Rough figures, taken from calculations and perturbed at random

cubic scandia, pair made of a vacant scandium site and a silicon dopant on a scandium site (Va_Sc–Si_Sc) by approximate HSE (remark: the host may rearrange around Si_Sc–v_Sc(+3); the host may rearrange around v_Sc(+2); a lower state of v_Sc(+2) may be missing) => binding energy of the complex (> 0 is attractive) for Si_Sc^• + Va_Sc^•• -> (Si_Sc-Va_Sc)^••• 0.66 eV
aluminum nitride, pair made of a vacant aluminum site and a magnesium dopant on an aluminum site (Va_Al–Mg_Al) by approximate HSE (remark: Mg_Al–v_Al(-4) may not be converged; Mg_Al–v_Al can rearrange into a lower defect) => E(3−/4−) - E_VBM 3.75 eV
ordered ferroelectric Hf0.5Zr0.5O2 [Pc], migration of the aluminum interstitial, +3 charge state by approximate r²SCAN => E_mig along [1 0 0] 1.7 eV
4H-SiC [P63mc], Ge on Si's site next to interstitial C by approximate HSE => binding energy of the complex (> 0 is attractive) for Ge_Si^× + C_i′ -> (Ge_Si-C_i)′ 0.07 eV
zinc blende boron arsenide [F-43m], migration of the gold interstitial, -1 charge state by approximate r²SCAN => energy barrier for migration within the (1 1 -1) plane 1.43 eV
HfO2 [Pca21], Fe migration by the interstitial mechanism, polar orthorhombic, charge +3, unpaired electrons: 1 by approximate HSE (remark: If the spin changes on the way, to 5 unpaired electrons, the barrier in r2SCAN could be as low as 2.20 eV; If the spin changes on the way, to 5 unpaired electrons, the barrier in HSE06 could be as low as 2.04 eV; If the spin changes on the way, to 3 unpaired electrons, the barrier in r2SCAN in the smaller cell could be as low as 2.30 eV) => E_mig along [0 0 1] 3.11 eV
zinc telluride, migration of the tin interstitial, neutral by approximate HSE => energy barrier for three-dimensional migration 0.35 eV
α-SnO [P4/nmm], Ga on Sn's site next to Y on Sn's site by approximate HSE => binding energy of the complex (> 0 is attractive) for Ga_Sn′ + Y_Sn^• -> (Ga_Sn-Y_Sn)^× 0.56 eV
hafnium orthosilicate [I41/amd], pair made of a phosphorus dopant on a silicon site and a boron dopant on a silicon site (P_Si–B_Si) by approximate HSE => binding energy of the complex (> 0 is attractive) for neutral defects 5.65 eV
sapphire (aluminum oxide), pair made of the copper interstitial and a carbon dopant on an oxygen site (Cu_i–C_O) by approximate HSE (remark: C_O–Cu_i(+4) may not be converged; a level of C_O–Cu_i may be missing) => binding energy of the complex (> 0 is attractive) for C_O^•• + Cu_i^•• -> (C_O-Cu_i)^•••• 0.08 eV
beta-Ga2O3 [C2/m], Ge on Ga's site next to Zr on Ga's site by approximate HSE (remark: at or just beyond a band edge in HSE06) => E(2+/0) - E_VBM 4.7 eV
silicon, pair made of substitutional indium and substitutional indium (In_Si–In_Si) by approximate HSE => binding energy of the complex (> 0 is attractive) for Fermi energy at the valence band edge 1.3 eV
C [Fd-3m], Sb migration by the vacancy mechanism, diamond-cubic, on C's site, paired with a vacancy of C, charge -1 by approximate r²SCAN (remark: r2SCAN's barrier changed by -0.91 eV from the smaller supercell to the larger, so it may not be converged in the cell's size) => energy barrier for three-dimensional migration 9.91 eV
rutile germania, vacant germanium site (Va_Ge) by approximate HSE (remark: v_Ge can rearrange into a lower defect) => E(2−/3−) - E_VBM 2.24 eV
hexagonal boron nitride, pair made of a carbon dopant on a boron site and a carbon dopant on a boron site (C_B–C_B) by approximate HSE => E(0/−) - E_VBM 5.01 eV
α-quartz SiO2 [P3221], As on Si's site next to C on O's site by approximate HSE (remark: As_Si–C_O(+4) may not be converged; As_Si–C_O can rearrange into a lower defect; the host may rearrange around As_Si–C_O(+4)) => binding energy of the complex (> 0 is attractive) for As_Si^• + C_O^•• + h⁺ -> (As_Si-C_O)^•••• 0.2 eV
gallium(III) phosphide, pair made of a magnesium dopant on a gallium site and a cadmium dopant on a gallium site (Mg_Ga–Cd_Ga) by approximate HSE => E(0/−) - E_VBM 0.32 eV
gallium(III) nitride, pair made of the lithium interstitial and a cadmium dopant on a gallium site (Li_i–Cd_Ga) by approximate HSE => E_CBM - E(+/0) 3.12 eV
IGZO [P2/m], pair made of a tin dopant on a gallium site and a hafnium dopant on an indium site (Sn_Ga–Hf_In), an ordered alloy by approximate HSE (remark: Hf_In–Sn_Ga(+2) can rearrange into a lower defect) => binding energy of the complex (> 0 is attractive) for neutral defects 0.29 eV
aluminum arsenide, pair made of a carbon dopant on an arsenic site and a beryllium dopant on an aluminum site (C_As–Be_Al) by approximate HSE (remark: Be_Al–C_As(0) may not be converged) => binding energy of the complex (> 0 is attractive) for Be_Al′ + C_As′ + 2 h⁺ -> (Be_Al-C_As)^× -0.44 eV
CaF2 [Fm-3m], vacancy of Ca next to a vacancy of F by approximate HSE => binding energy of the complex (> 0 is attractive) for Fermi energy at mid-gap 1.09 eV
cubic Y2O3 [Ia-3], Ge on Y's site next to interstitial O by approximate HSE => binding energy of the complex (> 0 is attractive) for Ge_Y^• + O_i^× -> (Ge_Y-O_i)^• 0.17 eV
Si2N2O [Cmc21], Al on Si's site next to C on N's site by approximate HSE => E(−/2−) - E_VBM 3.7 eV
hexagonal La2O3 [P-3m1], Zr on La's site next to interstitial O by approximate HSE => binding energy of the complex (> 0 is attractive) for Fermi energy at mid-gap 0.82 eV